These calculated values have been blurred a little, so none is exact

## α-quartz SiO2, first-neighbour pair formed by As occupying one Si site and a single C atom replacing O
approximate HSE06 results
remark: As_Si–C_O can rearrange into a lower defect
neutral-state association energy: 3.4 eV

## HfO2 (space group Pca21), substitutional Sr on the Hf sublattice paired with a V_O vacancy
approximate HSE06 results
binding energy (positive if they attract) (Sr_Hf(-2) + v_O(0) → Sr_Hf–v_O(-2)): 0.22 eV

## c-Si, Ge on Si's site next to Pt on Si's site
approximate HSE06 results
energy lowering upon pairing, Ge_Si(0) + Pt_Si(-1) → Ge_Si–Pt_Si(-1): -0.63 eV

## 4H-SiC, B on Si's site next to Be on Si's site
approximate HSE06 results
neutral-state association energy: 0.66 eV